ML-r²SCAN+rVV10 with HSE06 band edges predicts that the In_Cd defect in tetragonal CdGeAs2 (space group No. 122) (growth conditions most conducive to defect formation) (remark: further charges may be stable) has a formation energy with the Fermi level at midgap of 0.1 eV.
ML-r²SCANh gives Ca2GaTaO6 (space group P21/c) an εs of 23.
ML-HSE06 + SOC predicts that In0.75Al0.25As/GaSb on GaAs0.8125Sb0.1875(001) (remark: this method failed a lab check) has a VBO (In0.75Al0.25As relative to GaSb) of -1.0 eV.
ML-HSE06 predicts that trigonal MoWSeS3 (space group No. 156) has an optical permittivity ε_opt of 11.
ML-r²SCAN+rVV10 gives amorphous Sn33Nb14Te53 (remark: a learned potential made the glass) an elastic modulus of 28 GPa.
ML-r²SCAN+rVV10 with HSE06 band edges gives GaAsO4(0001) [P3121]/HfSe3(101) [P21/m] a VBO (GaAsO4 relative to HfSe3) of -3.5 eV.
ML-r²SCAN with HSE06 band edges gives a PtTe/AlN(10-10) stack (remark: this method failed a lab check) an electron Schottky barrier of 3.2 eV.
ML-r²SCAN+U gives Ho6Ta2Ti2O17 (space group I4/mmm) a shear modulus G of 81 GPa.